| crystal | space group | system | theory | remark | result |
|---|---|---|---|---|---|
| Cs10Rb4NaAg6P7 | #139 | (101) surface plane, from the bulk band edges | ML-HSE06 | - | ionization potential 2.28 eV |
| a-TiHfZrNbOx (Ti:Hf:Zr:Nb = 36:27:21:16) | - | - | ML-r2SCAN | a learned potential made the glass | static dielectric constant 23.9 |
| a-AlSiTiBaOx (Al:Si:Ti:Ba = 47:30:13:10) | - | - | ML-r2SCAN+rVV10 | a learned potential made the glass | density 3.17 g/cm³ |
| Ag2GeTeS2 | Cmc21 | - | ML-r2SCAN | - | formation energy -0.20 eV/atom |
| monolayer MoSSe (Se side down) on Cd(10-10) | - | - | ML-r2SCAN+rVV10 | - | unrelaxed work of separation 0.43 J/m² |
| Co(0001) on W2C(101) | - | - | ML-r2SCAN+rVV10 | this method failed a lab check | work of separation 4.16 J/m² |
| Th2Mo3Si4 | #64 | (001) surface plane | ML-r2SCAN | - | work function 3.48 eV |
| Sc4Ta6In5N8 | #166 | tantalum–indium anti-site defect pair, charge: 0 | ML-r2SCAN | - | energy to exchange two nearby atoms 3.34 eV |
| Al2BiAs | #122 | (100) surface plane | ML-r2SCAN+rVV10 | - | surface energy 0.81 J/m2 |
| Nd3AsTe3 | I4132 | - | ML-r2SCAN+rVV10 | - | bulk modulus 43.5 GPa |
| YOF (yttrium oxyfluoride) | #129 | Mg_Y center | ML-r2SCAN with HSE06 band edges | further charges may be stable | transition level above valence band (0/-1) 1.33 eV |
| 97SiO₂·3TiO₂ glass | - | - | ML-r2SCAN+rVV10 | a learned potential made the glass | Young's modulus 66 GPa |